Formula  Space group  System  Theory  Remark  Transition level ε(0/+) measured from the VBM [eV]
orthorhombic Cd3WN4  Pmn2_1  substitutional Si impurity at the N site  ML-r²SCAN with HSE06 band edges  further charges may be stable  1.33
BaNiO3  P63/mmc  La on Ba's site  ML-r²SCAN with HSE06 band edges  further charges may be stable  2.39
trigonal bismuth fluoride  -  substitutional Er impurity at the Bi site  ML-r²SCAN with HSE06 band edges  further charges may be stable; 4f levels left out  1.08
Y2WO6  P2/c  Cl on O's site  ML-r²SCAN with HSE06 band edges  further charges may be stable  3.84
monoclinic FeAl(AsO4)2  C2  Al interstitial  ML-HSE06 hybrid DFT  further charges may be stable  4.05
Bi2O2S  I4/mmm  O vacancy  ML-r²SCAN with HSE06 band edges  further charges may be stable  1.47
orthorhombic Cu3NbSe2S2  Cmm2  substitutional Br impurity at the Se site  ML-r²SCAN with HSE06 band edges  further charges may be stable  1.54
TlCd(NO2)3  R3  Cd on Tl's site  ML-HSE06 hybrid DFT  further charges may be stable  2.70
GaTaO4  Pbcn  O vacancy  ML-DD-RSH-CAM  further charges may be stable  4.56
trigonal gadolinium(III) oxide  P-3m1  substitutional Os impurity at the O site  ML-r²SCAN with HSE06 band edges  further charges may be stable  2.64
tetragonal RbAlGa3Sb5  I-42m  substitutional Co impurity at the Ga site  ML-r²SCAN+rVV10 with HSE06 band edges  further charges may be stable  0.01
hexagonal gallium(III) phosphide  P6_3mc  Ga interstitial  ML-r²SCAN with HSE06 band edges  further charges may be stable  2.14
orthorhombic K2Sr3Si10Ge  Pna2_1  K interstitial  ML-HSE06 hybrid DFT  further charges may be stable  1.19
tetragonal SrAu2O4  I4_1/a  substitutional Li impurity at the Sr site  ML-HSE06 hybrid DFT  further charges may be stable  0.06
stannite copper magnesium tin selenide  -  substitutional Zn impurity at the Cu site  ML-HSE06 hybrid DFT  further charges may be stable  0.95
trigonal YGeAsO6  P-31c  substitutional Br impurity at the O site  ML-HSE06 hybrid DFT  further charges may be stable  4.65
cubic rubidium niobate  -  O vacancy  ML-r²SCAN with HSE06 band edges  further charges may be stable  3.06
CaMgGe  Pnma  Ge vacancy  ML-r²SCAN with HSE06 band edges  further charges may be stable  0.23
Be4BO4N  Cmc21  O vacancy  ML-r²SCAN with HSE06 band edges  further charges may be stable  3.40
orthorhombic strontium titanium oxide  Pnma  Sr interstitial  ML-r²SCAN with HSE06 band edges  further charges may be stable  3.59
chalcopyrite zinc germanium dinitride  -  N vacancy  ML-r²SCAN with HSE06 band edges  further charges may be stable  2.57
orthorhombic SbO(AsO4)  P2_12_12_1  substitutional Si impurity at the Sb site  ML-HSE06 hybrid DFT  further charges may be stable  1.09
alpha-La2WO6  -  substitutional Cl impurity at the O site  ML-r²SCAN with HSE06 band edges  further charges may be stable  3.45
triclinic In(SeS3)(SH)  P-1  S vacancy  ML-HSE06 hybrid DFT  further charges may be stable  0.74